Properties predicted by machine learning for possibly hypothetical materials (not first-principles results)

According to ML-r2SCAN+rVV10, Hf0.71Si0.26Li0.03O1.955 glass (remark: a learned potential made the glass) has a modulus of elasticity of 120 GPa. At the ML model of the study of adsorption in HSE06 (starting from r2SCAN's structures) level, the (310) surface of BaPd4Te2 in P42/mnm shows a H adsorption energy (HSE06) of -0.35 eV. According to ML-r2SCAN+rVV10, the WO2(100)/CuPd(110) interface (remark: this method failed a lab check) has a separation work of 1.84 J m-2. According to an ML model of a dielectric-dependent hybrid + spin-orbit coupling, the β-(Al0.75Ga0.25)2O3/β-Al1.25In0.5Ga0.25O3 heterojunction grown on β-In0.25Ga1.75O3(001) (remark: this method failed a lab check) has a band offset CBM(β-Al1.25In0.5Ga0.25O3) − CBM(β-Al1.5Ga0.5O3) of -0.67 eV. According to ML-r2SCAN+rVV10, LiCdZnAlTe4 in Amm2 has an elastic shear modulus of 15.8 GPa. At the ML-r2SCAN+rVV10 level, Pa2Cd5HS6Cl9 in I-4m2 shows an effective mass of a hole (m*_h) of 4.1 m_e. According to ML-r2SCAN+rVV10, NaCsPo in P4/nmm (calculated at 300 K) has a k_L (no isotope scattering) of 1.16 W/(m·K). At the ML-HSE06 level, sodium scandium indium sulfide (Na3Sc2InS6) in C2/m shows a predicted energy band gap of 2.86 eV. According to ML-HSE06, K5TlCl8 in Cmmm has a predicted energy band gap of 3.78 eV. At the ML-r2SCAN+rVV10 level, Ga2Eu7Pr8NaTe19 in R-3m shows an elastic shear modulus of 22.5 GPa. According to ML-r2SCAN+U, cesium tetrafluoromanganate(II) in I4/mmm has an electron effective mass of 0.47 m_e. At the ML-r2SCAN with HSE06's shift level, amorphous Si28As9Ge9Se54 (remark: a learned potential made the glass; this method failed a lab check) shows a predicted optical gap E_opt from Tauc extrapolation of 1.88 eV. According to ML-r2SCAN+rVV10, B14C69O7Si10 glass (mass density 2.428 g cm⁻³) (remark: a learned potential made the glass) has a modulus of elasticity of 243 GPa. According to ML-r2SCAN, zinc gallium nitride (ZnGaN2) in R3m has a predicted energy band gap of 0.00 eV. At the ML-HSE06 level, CH4NaO7P2Sm in P21/c (remark: 4f levels left out) shows a predicted energy band gap of 7.28 eV. According to ML-r2SCAN, a (10-10) slab of mercury selenide in P3121 has an E_vac − E_VBM of 5.72 eV. According to ML-r2SCAN+rVV10, AuIn31Sn32 in P-43m has a ΔH_f of -0.01 eV/atom. According to ML-r2SCAN with HSE06 band edges, PtCoO2 on GaN(10-10) (remark: this method failed a lab check) has an n-type SBH of 1.47 eV. According to ML-r2SCAN, Ta2RbO5F in Cm has a predicted energy band gap of 3.68 eV. At the ML-r2SCAN level, a (010) slab of Ni2Al3 intermetallic in Immm shows a vacuum work function of 4.73 eV. According to ML-r2SCAN, (Rb,Nb)O_x-inserted amorphous SiO2/HfO2 (inserted cations: 75% Rb, 25% Nb) (remark: a learned potential made the glass; this method failed a lab check; the HfO2 is largely crystalline) has a ΔV_th of -1.645 V. According to ML-r2SCAN+rVV10, I4/mmm TiGa3(001) on F-43m BeSe(110) (remark: this method failed a lab check) has an ideal work of separation (W_sep) of 0.89 J m-2. According to ML-HSE06 + spin-orbit coupling, the InAs/In0.0625Al0.6875Ga0.25Sb heterojunction grown on InP(001) (remark: this method failed a lab check) has a band offset CBM(In0.0625Al0.6875Ga0.25Sb) − CBM(InAs) of 1.06 eV. At the ML-r2SCAN level, a neutral N vacancy in Mn8AlSi7N16 in P-4 (N-rich) shows an energy of formation of 2.76 eV. According to ML-r2SCAN, MgNbNi intermetallic in Imma has a ΔH_f of -0.05 eV/atom. At the ML-r2SCAN+rVV10 with HSE06 band edges level, the cubic Cs2PbCl6(110)/orthorhombic Ag2SO4(111) heterojunction shows a band offset VBM(Cs2PbCl6) − VBM(Ag2SO4) of -1.50 eV. At the ML-r2SCAN+rVV10 with HSE06 band edges level, Fm-3m Al(111) on I4/mmm K2CN2(101) (remark: this method failed a lab check) shows an n-type SBH of 1.86 eV. At the ML-rev-vdW-DF2 level, sodium beryllium iridium fluoride (Na3BeIrF10) in I-4 shows a predicted energy band gap of 0.39 eV. According to ML-r2SCAN, amorphous SiO2 with a crystalline YZrN2 overlayer (remark: a learned potential made the glass; this method failed a lab check) has an effective metal work function of 3.05 eV. At the ML-r2SCAN+U level, a neutral vacant O site in MgTiB2O6 in R-3 (oxygen chemical potential at its upper limit) shows an energy of formation of 6.40 eV. According to ML-r2SCAN with HSE06 band edges, the P interstitial in orthorhombic ruthenium sesquisilicide (growth conditions most conducive to defect formation) (remark: further charges may be stable) has a formation energy with the Fermi level at midgap of 3.33 eV. According to ML-HSE06, Y0.62Al0.24La0.08Si0.06O1.53 glass (remark: a learned potential made the glass) has a predicted band gap E_g including band-tail states of 5.12 eV.